Estimates for ideal, clean interfaces

At the ML-predicted r2SCAN+rVV10 level, C (0001) (P6_3/mmc) with a Ni5Ge3 (100) (C2) overlayer shows an interfacial work of separation of 0.59 J m-2.
According to ML-predicted r2SCAN+rVV10, P63/mmc TaS2(0001) on Fm-3m ZrB12(111) has an interfacial work of separation of 1.49 J m-2.
According to ML-predicted r2SCAN+rVV10, F-43m CdSe(110) on R-3m B6As(10-11) has an interfacial work of separation of 1.44 J m-2.
According to ML-predicted r2SCAN+rVV10, Ir2P (111) (Fm-3m) with a NiSb (10-10) (P6_3/mmc) overlayer has an interfacial work of separation of 2 J m-2.
According to ML-predicted r2SCAN+rVV10, TiSi (001) (Pnma) with a Co (100) (Fm-3m) overlayer has an interfacial work of separation of 3.77 J m-2.
According to ML-predicted r2SCAN+rVV10, P63/mmc Dy(10-11) on C2/m Nb2Se(001) has an interfacial work of separation of 2.21 J m-2.
At the ML-predicted r2SCAN+rVV10 level, CaAg (010) (Cmcm) with a TiAl3 (112) (I4/mmm) overlayer shows an interfacial work of separation of 1.55 J m-2.
At the ML-predicted r2SCAN+rVV10 level, Pnma Sb2S3(100) on R-3m Ba3V2O8(01-12) shows an interfacial work of separation of 0.46 J m-2.